Machine-learning estimates, not calculations

| compound | functional | remark | work of separation [J/m²] |
|---|---|---|---|
| WP2 (010) grown on ScAlN2 (010) [wurtzite (10-10)] | ML-r2SCAN+rVV10 | this method failed a lab check: work of separation | 2.69 |
| Y5Ge3 (10-10) grown on AuI (001) | ML-r2SCAN+rVV10 | this method failed a lab check: work of separation | 1.83 |
| Pnma PdGe(111) on P-3m1 PtTe2(0001) | ML-r2SCAN+rVV10 | - | 1.1 |
| P63/mcm Hf5Al3N(0001) on P63/mmc RhTe(10-11) | ML-r2SCAN+rVV10 | - | 3.59 |
| SrRuO3 (010) grown on In (101) | ML-r2SCAN+rVV10 | - | 1.75 |
| Ta2N (10-10) grown on TbHg (110) | ML-r2SCAN+rVV10 | - | 3.04 |
| NaCl (100) grown on VFeSb (100) | ML-r2SCAN+rVV10 | - | 0.71 |
| BaGeO3 (001) grown on CaCrO4 (101) | ML-r2SCAN+rVV10 | - | 0.9 |
| Hf2S (0001) grown on InBi (001) | ML-r2SCAN+rVV10 | - | 2.25 |
| Ta2Te3 (20-1) grown on Cu3Au (100) | ML-r2SCAN+rVV10 | - | 1.31 |
| Pt2Si3 (0001) grown on Ni3Si (110) | ML-r2SCAN+rVV10 | - | 4.31 |
| LiTl (110) grown on LaRh2 (111) | ML-r2SCAN+rVV10 | - | 2.01 |
| Na (110) grown on Mo2C (101) | ML-r2SCAN+rVV10 | - | 1.43 |
| Pd (100) grown on CuAlTe2 (001) | ML-r2SCAN+rVV10 | this method failed a lab check: work of separation | 2.62 |
| BiO2 (100) grown on YTaO4 (001) | ML-r2SCAN+rVV10 | - | 0.41 |
| Zr5Al3C (0001) grown on Li2Se (111) | ML-r2SCAN+rVV10 | this method failed a lab check: work of separation | 1.08 |
| Os (0001) grown on Mo3Ga (100) | ML-r2SCAN+rVV10 | - | 5.13 |
| FeAs2 (101) grown on PbClF (001) | ML-r2SCAN+rVV10 | - | 0.54 |
| Sr(001) on NbB(111) (CrB structure) | ML-r2SCAN+rVV10 | this method has passed no lab check, and failed one on pairs that react | 1.75 |
| Rh (111) deposited on NbSi2 (0001) | ML-r2SCAN+rVV10 | this method has passed no lab check, and failed one on pairs that react | 5.01 |
| LaPd3 (100) grown on Pt2Si (100) | ML-r2SCAN+rVV10 | - | 3.21 |
| XeF4 (10-2) grown on Si3Ge (110) [diamond structure (100)] | ML-r2SCAN+rVV10 | - | 3.91 |
| Ti (0001) deposited on Al-terminated V2AlC (0001) | ML-r2SCAN+rVV10 | this method has passed no lab check, and failed one on pairs that react | 4.18 |
| P4/mbm Hf3Si2(100) on P-421c Pd4Se(100) | ML-r2SCAN+rVV10 | - | 5.16 |
| WC (10-10) grown on NbRuSb (110) | ML-r2SCAN+rVV10 | this method failed a lab check: work of separation | 3.88 |
| VRh3 (100) grown on Cu2ZnGeTe4 (001) | ML-r2SCAN+rVV10 | this method failed a lab check: work of separation | 3.21 |
| I4/mcm Ta2Ni(110) on R-3m Bi(01-12) | ML-r2SCAN+rVV10 | - | 2.85 |
| Fm-3m Cu(111) on P-3m1 CaCd2Sb2(01-11) | ML-r2SCAN+rVV10 | this method failed a lab check: work of separation | 1.46 |
| F-43m BAs(111)A on P63/mmc Sc2O2S(0001) | ML-r2SCAN+rVV10 | - | 1.78 |
| Y (0001) deposited on Sc-terminated ScB2 (0001) | ML-r2SCAN+rVV10 | this method has passed no lab check, and failed one on pairs that react | 2.37 |
| Co2Si (101) grown on Rh2O3 (010) | ML-r2SCAN+rVV10 | this method failed a lab check: work of separation | 3.4 |
| NiSi2 (111) grown on TiSi (001) | ML-r2SCAN+rVV10 | - | 2.89 |